# Estimates from a network trained on simulations for possibly hypothetical materials (not calculations)

1. Ge1 Hf3 O8 (P-43m), substitutional Fe impurity at the Ge site: ML-r2SCAN with HSE06 band edges (remark: further charges may be stable) charge-state transition level (0/+1) referenced to the VBM 1.42 eV
2. Cr1 Cu1 S4 Zr1 (P4_122), vacant Zr site: ML-r2SCAN+rVV10 with HSE06 band edges (remark: further charges may be stable) charge-state transition level (0/+1) referenced to the VBM 0.21 eV
3. Mg3Al2Si3O12 (Ia-3d), Cu on Mg's site: ML-HSE06 (remark: further charges may be stable) charge-state transition level (0/+1) referenced to the VBM 0.69 eV
4. Al7 As7 Si4 (P3m1), vacant As site: ML-DD-RSH-CAM (remark: further charges may be stable) charge-state transition level (0/+1) referenced to the VBM 0.86 eV
5. Cu4Sc2O7 (P21/c), V on Cu's site: ML-HSE06 (remark: further charges may be stable) charge-state transition level (0/+1) referenced to the VBM 2.15 eV
6. Ba6 Ca1 F12 I2 (P-6), vacant F site: ML-r2SCAN with HSE06 band edges (remark: further charges may be stable) charge-state transition level (0/+1) referenced to the VBM 3.96 eV
7. Bi2 Ga4 O15 Sr6 (C2), substitutional Sn impurity at the Bi site: ML-HSE06 (remark: further charges may be stable) charge-state transition level (0/+1) referenced to the VBM 2.10 eV
8. Ag1 Cd2 Ga1 Se4 (I-42m), substitutional La impurity at the Cd site: ML-r2SCAN+rVV10 with HSE06 band edges (remark: further charges may be stable) charge-state transition level (0/+1) referenced to the VBM 1.44 eV
9. ordered Hf0.75Ti0.25O2 (P-1), interstitial O: ML-HSE06 (remark: further charges may be stable) charge-state transition level (0/+1) referenced to the VBM 1.05 eV
10. F1 O3 Rb1 Sr2 (P4/nmm), vacant F site: ML-DD-RSH-CAM (remark: further charges may be stable) charge-state transition level (0/+1) referenced to the VBM 3.54 eV
11. Al2 Ga1 O9 S3 Sr6 Tl3 (P4/nmm), vacant O site: ML-HSE06 (remark: further charges may be stable) charge-state transition level (0/+1) referenced to the VBM 1.30 eV
12. O4 S1 Si1 (Pnma), substitutional N impurity at the O site: ML-r2SCAN with HSE06 band edges (remark: further charges may be stable) charge-state transition level (0/+1) referenced to the VBM 0.82 eV
13. Fe2 Mo1 N12 (Pbcn), substitutional C impurity at the N site: ML-r2SCAN with HSE06 band edges (remark: further charges may be stable) charge-state transition level (0/+1) referenced to the VBM 0.36 eV
14. HfV2O7 (Pa-3), Cl on O's site: ML-HSE06 (remark: further charges may be stable) charge-state transition level (0/+1) referenced to the VBM 2.92 eV
15. B1 La2 N3 (C2/m), substitutional O impurity at the N site: ML-r2SCAN with HSE06 band edges (remark: further charges may be stable) charge-state transition level (0/+1) referenced to the VBM 1.86 eV
16. CaB2C2 (Cmce), interstitial B: ML-r2SCAN with HSE06 band edges (remark: further charges may be stable) charge-state transition level (0/+1) referenced to the VBM 0.82 eV